Machine-learning estimates, not calculations

We ran ML-predicted r2SCAN+rVV10 on Immm Na2PtO2(010) on I4/mmm Ba2ZnN2(001) and found that its work of separation is 0.7 J/m². We ran ML-predicted r2SCAN+rVV10 on tetragonal Ba₂PbO₄ (001) with a fcc Pd (100) overlayer (remark: this method failed a lab check: work of separation) and found that its work of separation is 1.2 J/m². When I4/mmm Gd2BiO2(001) on Im-3m Na(100) is calculated with ML-predicted r2SCAN+rVV10, the work of separation is 1.4 J/m². When the Ta (110)/ZrSi (111) interface is calculated with ML-predicted r2SCAN+rVV10 (remark: this method has passed no lab check, and failed one on pairs that react), the work of separation is 4 J/m².